Crystal  Symmetry  Functional  Remark  Predicted band gap [eV]
C12H10Cl2N4Zn  C2/c  ML-DFT-HSE06  -  4.08
magnesium aluminum selenide MgAl2Se4  P4_122, No. 91  ML-DD-RSH-CAM  -  2.66
Dy2CoBrN3O12  P-1  ML-DFT-HSE06  4f levels left out  4.11
sodium hexafluorohafnate(IV)  P321, No. 150  ML-DFT-HSE06  -  9.59
C10H21Br2N3  P2_1, No. 4  ML-DFT-HSE06  -  5.56
Cs4NaPb2BiF12  P2_1/m, No. 11  ML-DFT-HSE06  -  5.13
strontium magnesium zirconium nitride SrMg3ZrN4  Cmcm, No. 63  ML-DFT-HSE06  -  3.11
CsLiBaP2O7  P2_1/c, No. 14  ML-DFT-HSE06  -  6.89
barium magnesium bromide Ba6Mg7Br26  Immm, No. 71  ML-DFT-HSE06  -  5.03
Li2Ti3Pd2SbIn3  Imm2, No. 44  ML-HSEsol  -  0.75
Mg2CdO3  I4/mmm  ML-DFT-HSE06  -  2.71
SiSe2O8  P2  ML-DFT-HSE06  -  4.91
magnesium iron oxide MgFeO2  Cmc2_1, No. 36  ML-DFT-HSE06  -  2.34
Cs2Cd2TlAlTe6  C2, No. 5  ML-DFT-HSE06  -  1.52
Cs2Pd(IO3)6  R-3, No. 148  ML-DFT-HSE06  -  3.44
BiSb3S6  R3m, No. 160  ML-DFT-HSE06  -  0.87
Ra8Bi15SbO48  R3m, No. 160  ML-DFT-HSE06  -  2.17
intermetallic YRu2In  Fm-3m, No. 225  ML-DFT-HSE06  -  0.00
potassium tin oxide KSnO2  C2/m, No. 12  ML-DFT-HSE06  -  3.25
MgHf(SO4)3  R3c, No. 161  ML-DFT-HSE06  -  6.84
Na3Zn7InCl6Sb10  R3c  ML-DFT-HSE06  -  1.22
Na2Ir(OH)6  P-1  ML-DFT-HSE06  -  2.01
rubidium bismuth oxide Rb2Bi4O11  C2/m, No. 12  ML-DFT-HSE06  -  1.87
Hf7Ti2Si3O24  I4_1/amd, No. 141  ML-PBE0  -  5.54
Cu2BAs  Pna2_1, No. 33  ML-HSE06 with spin-orbit coupling  -  0.28
Mg3Mn(BF4)8  C2/m, No. 12  ML-DFT-HSE06  -  7.26
MgAl2Si3O10  P-1, No. 2  ML-DFT-HSE06  -  7.09
europium neptunium oxide EuNpO4  R-3m, No. 166  ML-DFT-HSE06  -  2.17
molybdenum dinitride  P6_422, No. 181  ML-DFT-HSE06  -  1.01
AlV3InGaO12  P-1  ML-DFT-HSE06  -  4.37
RbGe3H7Cl4  C2/m, No. 12  ML-DFT-HSE06  -  4.59
La4AmN5  Pm-3  ML-DFT-HSE06  -  0.13